Approximate values: calculated results with some random noise added.

The approximate HSE06 prediction for the E_bind (energy cost of separating the pair) for neutral pair from neutral constituents of Ga on As's site next to Sn on Ga's site in zinc-blende GaAs (F-43m) (remark: Ga_As–Sn_Ga(0) can rearrange into a lower defect) is 1.3 eV.
Note that the approximate r²SCAN+rVV10 W_sep for the Os (0001)/HfS2 (0001) interface (remark: this method failed a lab check: work of separation) is about 1.59 J/m².
Based on approximate HSE06, the Ec − ε(2+/0) for H_i–Y_Ca in fluorite CaF2 (remark: Y_Ca–H_i(+2) is lower with its parts further apart) is estimated at 3.94 eV.
Next is amorphous Dy0.6Er0.4O1.5 on 4H-SiC (remark: a learned potential made the glass; this method failed a lab check: barrier for electrons; 4f levels left out), where approximate r²SCAN with hybrid band edges puts the electron injection barrier at about -0.3 eV.
Turning to the Co3Nb–a-SiO2 interface (remark: a learned potential made the glass), the approximate r2SCAN work of separation W_sep without relaxation amounts to 1.4 J/m².
For Ga in place of Ge or Si at the interface of Ge on Si(001) (1.69×10¹⁴ per cm²), the E(Ge site, interior of Ge) − E(main interface site) at the approximate r2SCAN level of theory is about -0.14 eV.
Within approximate r2SCAN, the ε(0/-) − Ev for W on Hf's site next to interstitial O in HfZrO4 (Pc, an ordered alloy) comes to about 2.38 eV.
Next is the PtGe/ZnS (110) interface (remark: this method failed a lab check: a barrier's change between two contacts on one III–V crystal; this method failed a lab check: a barrier's change between two nitrides or other such compounds on Si or Ge), where approximate r²SCAN with HSE06 band edges puts the Schottky barrier to the conduction band at about 1.6 eV.
The approximate r2SCAN data give the E_bind (energy cost of separating the pair) for Y_Ti⁰ + Y_Ti⁰ → (Y_Ti–Y_Ti)⁰ for Y_Ti–Y_Ti in anatase TiO2 as 0.07 eV.
Applied to Mn in the Pt matrix (T = 700 K), approximate r2SCAN gives the segregation energy at the most favourable site as about -0.2 eV.
Approximate r²SCAN+rVV10 with HSE06 band edges predicts the Schottky barrier to the conduction band for a film of Pd2B (110) on KAs (001) (remark: this method failed a lab check: a barrier's change between two metals on one substrate) to be 0.74 eV.
For reference, the approximate HSE06 Ec − ε(0/-) for the point defect Si_i in diamond cubic Si (Fd-3m) is 0.03 eV.
System: Cu in the Rh matrix (T = 400 K); functional: approximate r2SCAN; free energy change per solute atom on segregation from the bulk to grain boundaries: -0.15 eV.
The short answer is that the approximate HSE06 E_bind (energy cost of separating the pair) for neutral pair from neutral constituents for H_i–Mo_W in tungstenite (WS2) (P6_3/mmc) is about 0.37 eV.
Approximate r2SCAN grain boundary segregation energy per defect for a Σ5(210) boundary in copper modeled in a 2-fold cell with an interstitial carbon impurity at site 3: about -0.71 eV.
